* Zr$_3$InN$_2$ [P$\bar{6}$m2]: ML-r²SCAN room-temperature resistivity 62 μΩ-cm
* amorphous Si58Ca42 oxynitride with 16% N: ML-r2SCAN+rVV10 (remark: a learned potential made the glass) ΔE$_f$ -2.87 eV per atom
* Pt$_5$Cd$_5$Ru$_2$ [C2/m]: ML-r²SCAN room-temperature resistivity 31.0 μΩ-cm
* AuZr$_6$Sb$_2$ [Pmm2]: ML-GGA-PBEsol room-temperature resistivity 60 μΩ-cm
* TiW(110) [Fd$\bar{3}$m] [bcc (110)]/La$_2$Pd$_2$O$_5$(110) [P4$_2$/m] stack: ML-r2SCAN+rVV10 (remark: this method failed a lab check) work of separation 3.90 J/m^2
* SnBa$_2$GeH [P2$_1$/m]: ML-r2SCAN+rVV10 Drude plasma energy ħΩ_p 1.98 eV
* amorphous Al51In19Zn19Bi11 oxide: ML-r2SCAN+rVV10 (remark: a learned potential made the glass) ΔE$_f$ -2.48 eV per atom
* β-Al0.75In0.5Ga0.75O3/β-AlIn0.5Ga0.5O3 on β-Ga2O3(010): an ML model of a dielectric-dependent hybrid + SOC (remark: this method failed a lab check) VBM of the first layer relative to the second layer 0.09 eV
* AgSc$_3$Zr$_6$NO$_3$ [I4/m]: ML-r²SCAN B$_0$ 144 GPa
* Po [Im$\bar{3}$m], single manganese impurity atom: ML-r²SCAN ΔH$_{sol}$ (elemental solute reference) -0.58 eV
* Ni$_3$Ga$_2$MnGe$_2$ [Immm]: ML-r2SCAN, quasi-harmonic to first order r²SCAN orientation-averaged coefficient of linear thermal expansion at 300 K 15.3 ×10⁻⁶ K⁻¹
* In$_{0.3125}$Ga$_{0.6875}$As/InAs$_{0.4375}$P$_{0.5625}$ interface (substrate: GaSb(001)): ML-HSE06 + SOC (remark: this method failed a lab check) CBM of the second layer relative to the first layer 0.19 eV